Q: What does an ML model of a learned potential give for a-Sb30Ge9S61?
A: The mass density is 3.66 g/cc.

Task: estimate the ML model of a learned potential result for a-Si29As15Se32S24.
Answer: mass density 2.73 g/cc

Task: estimate the ML model of a learned potential result for a-Ge16Si23S61.
Answer: mass density 2.13 g/cc

Q: What does an ML model of a learned potential give for a-La<sub>0.62</sub>Si<sub>0.29</sub>Ti<sub>0.09</sub>O<sub>1.29</sub>N<sub>0.26</sub>?
A: The mass density is 5.25 g/cc.

Task: estimate the ML model of a learned potential result for a-Si0.5Ti0.42La0.08O1.042N0.612.
Answer: mass density 3.72 g/cc

Q: What does an ML model of a learned potential give for a-Ge22Sb7Te71?
A: The mass density is 5.50 g/cc.

Q: What does an ML model of a learned potential give for a-As39Te51Se10?
A: The mass density is 5.25 g/cc.

Q: What does an ML model of a learned potential give for amorphous Sb66Al23Y11 oxide?
A: The mass density is 4.35 g/cc.

Q: What does an ML model of a learned potential give for a-Ge38Si20S42?
A: The mass density is 2.89 g/cc.

Task: estimate the ML model of a learned potential result for a-As6Sb17Te77.
Answer: mass density 5.98 g/cc

Task: estimate the ML model of a learned potential result for amorphous Mg56Sr38Ta6 oxide.
Answer: mass density 4.06 g/cc

Q: What does an ML model of a learned potential give for amorphous Ta45Se36Al13Y6 oxynitride with 17% N?
A: The mass density is 5.53 g/cc.

Q: What does an ML model of a learned potential give for amorphous Al78Sc22 oxynitride with 11% N?
A: The mass density is 3.16 g/cc.

Q: What does an ML model of a learned potential give for amorphous 50.4La2O3-40SiO2-9.6Ta2O5 (mol%)?
A: The mass density is 5.71 g/cc.

Q: What does an ML model of a learned potential give for amorphous Al63Si37 oxide?
A: The mass density is 2.62 g/cc.

Task: estimate the ML model of a learned potential result for a-Si0.8Y0.2O1.222N0.452.
Answer: mass density 3.10 g/cc

Task: estimate the ML model of a learned potential result for a-Ge8As10S82.
Answer: mass density 2.31 g/cc

Q: What does an ML model of a learned potential give for a-Si0.57La0.27Y0.12Ti0.04O1.078N0.484?
A: The mass density is 4.24 g/cc.

Task: estimate the ML model of a learned potential result for amorphous 36.8La2O3-34.2Sc2O3-29.1SiO2 (mol%).
Answer: mass density 4.86 g/cc

Task: estimate the ML model of a learned potential result for a-Si0.49Ta0.44Y0.07O1.093N0.728.
Answer: mass density 5.38 g/cc

Q: What does an ML model of a learned potential give for amorphous Si92Sr8 oxide?
A: The mass density is 2.38 g/cc.

Task: estimate the ML model of a learned potential result for a-As42Te7Se51.
Answer: mass density 4.37 g/cc

Q: What does an ML model of a learned potential give for amorphous Si53Sc37La10 oxynitride with 27% N?
A: The mass density is 3.54 g/cc.

Q: What does an ML model of a learned potential give for amorphous 92.7SiO2-4.2Ta2O5-3.1MgO (mol%)?
A: The mass density is 2.59 g/cc.

Q: What does an ML model of a learned potential give for a-Si0.74Al0.21Y0.05O1.552N0.212?
A: The mass density is 2.57 g/cc.

Task: estimate the ML model of a learned potential result for amorphous 67.5SiO2-28.5Al2O3-4Y2O3 (mol%).
Answer: mass density 2.61 g/cc

Task: estimate the ML model of a learned potential result for amorphous Sc70Si30 oxynitride with 32% N.
Answer: mass density 3.59 g/cc

Q: What does an ML model of a learned potential give for a-Ge30Si10Se60?
A: The mass density is 4.09 g/cc.

Task: estimate the ML model of a learned potential result for amorphous Si62La38 oxide.
Answer: mass density 3.95 g/cc

Q: What does an ML model of a learned potential give for a-Al0.69Si0.31O0.845N0.54?
A: The mass density is 2.91 g/cc.

Task: estimate the ML model of a learned potential result for a-As30Ge8Se62.
Answer: mass density 4.14 g/cc

Task: estimate the ML model of a learned potential result for a-Ge18Si12S52Ga18.
Answer: mass density 3.03 g/cc